Machine-learning estimates, not calculations

compound; symmetry; case; theory; remark; result
2H-WSe2; P63/mmc; Nb on W's site next to W on Se's site; surrogate HSE06; -; binding energy (positive if they attract) (Nb_W(-1) + W_Se(0) + h⁺ → Nb_W–W_Se(0)) 0.15 eV
ordered Hf₀.₅Zr₀.₅O₂; No. 7; copper interstitial paired with zirconium-site aluminum (Cuᵢ–Al_Zr), compositionally ordered alloy; ML-HSE06; shallow levels aren't counted; transition level above valence band (+1/0) 2.75 eV